## Fr3Fe(PS4)2 (P-3m1)
ML-r²SCAN results
non-SOC r2SCAN band gap: 0.9 eV

## Sr2Si5N8 (#31)
ML-r²SCAN results
non-SOC r2SCAN band gap: 3.5 eV